Estimated by a model fitted to DFT

Task: estimate the estimated HSE result for the vacancy–hafnium complex (V<sub>S</sub>–Hf<sub>Zn</sub>) in zinc-blende ZnS.
Answer: binding energy (positive if they attract) (Hf_Zn(0) + v_S(-1) → Hf_Zn–v_S(-1)) 1.9 eV

Q: What does ML-predicted HSE give for the tungsten–carbon complex (W<sub>Al</sub>–C<sub>Al</sub>) in theta-Al<sub>2</sub>O<sub>3</sub>?
A: The binding energy (positive if they attract) (Fermi level at the conduction band's bottom) is 1.3 eV.

Q: What does ML-HSE give for the lithium–calcium complex (Li<sub>i</sub>–Ca<sub>In</sub>) in c-In<sub>2</sub>O<sub>3</sub>?
A: The binding energy (positive if they attract) (between neutral defects) is 2.55 eV.

Q: What does ML-HSE give for the cobalt–niobium complex (Co<sub>i</sub>–Nb<sub>Al</sub>) in w-AlN?
A: The binding energy (positive if they attract) (between neutral defects) is 1.12 eV.

Task: estimate the surrogate HSE result for the niobium–indium complex (Nb<sub>Zn</sub>–In<sub>Zn</sub>) in zinc-blende ZnSe in F-43m, No. 216.
Answer: binding energy (positive if they attract) (In_Zn(+1) + Nb_Zn(-1) → In_Zn–Nb_Zn(0)) 0.44 eV

Q: What does ML-estimated HSE give for N on O's site next to W on Zr's site in monoclinic ZrO2 in P21/c?
A: The binding energy (positive if they attract) (N_O(-1) + W_Zr(0) → N_O–W_Zr(-1)) is 0.2 eV.

Task: estimate the ML-HSE result for the lithium–bismuth complex (Li<sub>i</sub>–Bi<sub>Ge</sub>) in diamond-cubic Ge.
Answer: binding energy (positive if they attract) (Fermi level at mid-gap) -0.28 eV

Task: estimate the surrogate HSE result for the manganese–aluminum complex (Mn<sub>Ga</sub>–Al<sub>In</sub>) in monoclinic InGaZnO<sub>4</sub> in P2/m, No. 10 (chemically ordered alloy).
Answer: binding energy (positive if they attract) (Fermi level at mid-gap) 0.07 eV

Q: What does surrogate HSE give for the titanium–iron complex (Ti<sub>Zn</sub>–Fe<sub>Zn</sub>) in wurtzite ZnO in P6<sub>3</sub>mc, No. 186?
A: The binding energy (positive if they attract) (Fe_Zn(0) + Ti_Zn(+2) → Fe_Zn–Ti_Zn(+2)) is 0.17 eV.

Task: estimate the ML-predicted HSE result for the oxygen–chlorine complex (O<sub>Ti</sub>–Cl<sub>O</sub>) in anatase TiO<sub>2</sub>.
Answer: binding energy (positive if they attract) (Cl_O(+3) + O_Ti(+2) + 2 h⁺ → Cl_O–O_Ti(+7)) 1.71 eV

Task: estimate the ML-predicted HSE result for the sodium–lithium complex (Na<sub>i</sub>–Li<sub>i</sub>) in zinc-blende GaAs in F-43m, No. 216.
Answer: binding energy (positive if they attract) (Li_i(+1) + Na_i(+1) → Li_i–Na_i(+2)) -0.27 eV

Task: estimate the surrogate HSE result for the phosphorus–aluminum complex (P<sub>O</sub>–Al<sub>Sc</sub>) in cubic Sc<sub>2</sub>O<sub>3</sub>.
Answer: binding energy (positive if they attract) (Al_Sc(0) + P_O(+5) → Al_Sc–P_O(+5)) 1.82 eV

Q: What does ML-predicted HSE give for Si on La's site next to interstitial Be in hexagonal La2O3 in P-3m1?
A: The binding energy (positive if they attract) (Si_La(-1) + Be_i(0) → Si_La–Be_i(-1)) is 0.94 eV.

Q: What does ML-predicted HSE give for the zirconium–nickel complex (Zr<sub>Mo</sub>–Ni<sub>Mo</sub>) in molybdenite (MoS<sub>2</sub>) in P6<sub>3</sub>/mmc, No. 194?
A: The binding energy (positive if they attract) (between neutral defects) is 0.4 eV.

Q: What does ML-predicted HSE give for the indium–germanium complex (In<sub>C</sub>–Ge<sub>C</sub>) in cubic C in Fd-3m, No. 227?
A: The binding energy (positive if they attract) (Fermi level at the conduction band's bottom) is -2.79 eV.

Q: What does ML-predicted HSE give for B on Si's site next to interstitial Be in 4H-SiC in P63mc?
A: The binding energy (positive if they attract) (B_Si(-1) + Be_i(0) → B_Si–Be_i(-1)) is 1.05 eV.

Q: What does estimated HSE give for the copper–yttrium complex (Cu<sub>i</sub>–Y<sub>Si</sub>) in α-quartz SiO<sub>2</sub>?
A: The binding energy (positive if they attract) (Y_Si(0) + Cu_i(+1) → Y_Si–Cu_i(+1)) is 2.34 eV.

Q: What does ML-HSE give for the aluminum–indium complex (Al<sub>i</sub>–In<sub>Al</sub>) in rhombohedral LaAlO<sub>3</sub>?
A: The binding energy (positive if they attract) (In_Al(0) + Al_i(+1) + e⁻ → In_Al–Al_i(0)) is 0.35 eV.

Q: What does ML-estimated HSE give for F on O's site next to a vacancy of O in MgO in Fm-3m?
A: The binding energy (positive if they attract) (F_O(+1) + v_O(+2) → F_O–v_O(+3)) is -0.76 eV.

Q: What does surrogate HSE give for the oxygen–beryllium complex (O<sub>i</sub>–Be<sub>Ga</sub>) in monoclinic Ga<sub>2</sub>O<sub>3</sub>?
A: The binding energy (positive if they attract) (Fermi level at the host's own trapped hole's level) is 1.12 eV.

Task: estimate the ML-HSE result for interstitial Cl next to interstitial Ni in diamond cubic Si in Fd-3m.
Answer: binding energy (positive if they attract) (between neutral defects) 0.32 eV

Task: estimate the estimated HSE result for the nitrogen–vacancy complex (N<sub>i</sub>–V<sub>In</sub>) in zinc-blende InP.
Answer: binding energy (positive if they attract) (between neutral defects) 1.98 eV

Q: What does surrogate HSE give for the scandium–antimony complex (Sc<sub>Ti</sub>–Sb<sub>Ti</sub>) in antiferrodistortive SrTiO<sub>3</sub>?
A: The binding energy (positive if they attract) (between neutral defects) is 2.97 eV.

Q: What does surrogate HSE give for the titanium–calcium complex (Ti<sub>Be</sub>–Ca<sub>Be</sub>) in wurtzite BeO in P6<sub>3</sub>mc, No. 186?
A: The binding energy (positive if they attract) (Ca_Be(-2) + Ti_Be(-2) → Ca_Be–Ti_Be(-4)) is 0.45 eV.

Q: What does ML-predicted HSE give for the potassium–phosphorus complex (K<sub>i</sub>–P<sub>N</sub>) in hexagonal BN?
A: The binding energy (positive if they attract) (between neutral defects) is 0.83 eV.

Q: What does ML-estimated HSE give for the strontium–molybdenum complex (Sr<sub>Hf</sub>–Mo<sub>Hf</sub>) in baddeleyite-type HfO<sub>2</sub>?
A: The binding energy (positive if they attract) (Mo_Hf(+2) + Sr_Hf(0) → Mo_Hf–Sr_Hf(+2)) is 0.23 eV.

Task: estimate the surrogate HSE result for the chlorine–fluorine complex (Cl<sub>i</sub>–F<sub>O</sub>) in cassiterite (SnO<sub>2</sub>).
Answer: binding energy (positive if they attract) (between neutral defects) -0.07 eV

Task: estimate the ML-estimated HSE result for C on O's site next to Ca on Ce's site in ceria (CeO2) in Fm-3m.
Answer: binding energy (positive if they attract) (C_O(-1) + Ca_Ce(-2) → C_O–Ca_Ce(-3)) -0.14 eV

Task: estimate the ML-HSE result for the chlorine–phosphorus complex (Cl<sub>i</sub>–P<sub>Ge</sub>) in α-quartz GeO<sub>2</sub>.
Answer: binding energy (positive if they attract) (P_Ge(+1) + Cl_i(+1) → P_Ge–Cl_i(+2)) -0.58 eV

Q: What does surrogate HSE give for the rhenium–manganese complex (Re<sub>W</sub>–Mn<sub>W</sub>) in 2H-WSe<sub>2</sub>?
A: The binding energy (positive if they attract) (Fermi level at mid-gap) is 0.21 eV.

Q: What does ML-HSE give for N on O's site next to Te on O's site in Cu2O in Pn-3m?
A: The binding energy (positive if they attract) (N_O(0) + Te_O(+1) → N_O–Te_O(+1)) is 1.19 eV.

Task: estimate the ML-predicted HSE result for Fe on Ga's site next to interstitial Cr in wurtzite GaN in P63mc.
Answer: binding energy (positive if they attract) (Fermi level at mid-gap) 0.97 eV